Surrogate-model predictions

[ML-r2SCAN+rVV10] Fm-3m Au(100) on P63/mmc Ru(10-11): work of separation (WoS) = 3.41 J/m²
[ML-r2SCAN+rVV10] Fd-3m LaPt2(111) on P-4m2 AlInP2(100) [zincblende (110)] (remark: this method failed a lab check: work of separation): work of separation (WoS) = 1.92 J/m²
[ML-r2SCAN+rVV10] tetragonal Ag₂BaGeS₄(001) deposited on P-AuBr(001): work of separation (WoS) = 0.24 J/m²
[ML-r2SCAN+rVV10] D0a Cu₃Al(100) deposited on hexagonal AuSn(0001): work of separation (WoS) = 2.39 J/m²
[ML-r2SCAN+rVV10] cubic GeTe(100) deposited on tetragonal Ba₃TiS₅(001): work of separation (WoS) = 0.67 J/m²
[ML-r2SCAN+rVV10] In(101) on HfGeO4(001) (scheelite structure) (remark: this method failed a lab check: a work of adhesion's change between two substrates): interfacial cleavage energy = 0.46 J/m²
[ML-r2SCAN+rVV10] Pnma MoO3(100) on Fm-3m HgF2(110): work of separation (WoS) = 0.21 J/m²
[ML-r2SCAN+rVV10] Pm-3m NdCd(100) on C2/m Ni3Sn4(001): work of separation (WoS) = 2.61 J/m²
[ML-r2SCAN+rVV10] tetragonal Ti₄O₅(101) deposited on tetragonal Ti₅Te₄(100): work of separation (WoS) = 1.33 J/m²
[ML-r2SCAN+rVV10] rhombohedral ScCl₃(0001) deposited on monoclinic CaGa₄O₇(100): work of separation (WoS) = 0.22 J/m²
[ML-r2SCAN+rVV10] tetragonal TaRu(101) deposited on hexagonal TaB₂(101̄1): work of separation (WoS) = 3.88 J/m²
[ML-r2SCAN+rVV10] Cmcm YSi(010) on R-3m Ca2PI(0001) (remark: this method failed a lab check: work of separation): work of separation (WoS) = 0.51 J/m²
[ML-r2SCAN+rVV10] CsCl-type PrMg(111) deposited on Cu3Au-type HfIr₃(111): work of separation (WoS) = 3.72 J/m²
[ML-r2SCAN+rVV10] Cmcm ZrSi(001) on I4/mcm Co2B(110): work of separation (WoS) = 4.12 J/m²
[ML-r2SCAN+rVV10] hexagonal GaS(0001) deposited on rhombohedral Ge₄As₂Te₇(0001): work of separation (WoS) = 0.23 J/m²
[ML-r2SCAN+rVV10] orthorhombic CoGe₂(110) deposited on orthorhombic Ba₃P₄(010) (remark: this method failed a lab check: work of separation): work of separation (WoS) = 1.56 J/m²